Machine-learning estimates for known or invented materials:

Calculations on AuPbS in Pmn21 with ML-DFT-r2SCAN yield a Poisson ratio (ν) of 0.381.
With ML-DFT-r2SCAN, we obtain for Y5CrIn4 in P4/mmm a Poisson ratio (ν) of 0.292.
Calculations on AsSiS3 in P-31m with ML-r²SCAN+rVV10 yield a Poisson ratio (ν) of 0.266.
With ML-DFT-r2SCAN, we obtain for Hf2SnPdCu2Al3 in Cmcm a Poisson ratio (ν) of 0.282.
Calculations on BaCaNF in Fmm2 with ML-DFT-r2SCAN yield a Poisson ratio (ν) of 0.320.
With ML-DFT-r2SCAN, we obtain for ReRuOs2 in Cmcm a Poisson ratio (ν) of 0.231.
With ML-DFT-r2SCAN, we obtain for Sc2MnGe in P21/m a Poisson ratio (ν) of 0.246.
With ML-DFT-r2SCAN, we obtain for HfPdP in R-3m a Poisson ratio (ν) of 0.362.
With ML-r²SCAN+rVV10, we obtain for C4H3CuCl2N2 in P21/c a Poisson ratio (ν) of 0.336.
With ML-r²SCAN+rVV10, we obtain for TiCN2 in Pnma a Poisson ratio (ν) of 0.299.
Calculations on FeV2WO8 in P21 with ML-r²SCAN+U yield a Poisson ratio (ν) of 0.304.
Calculations on CaAuGe2 in P21/m with ML-DFT-r2SCAN yield a Poisson ratio (ν) of 0.313.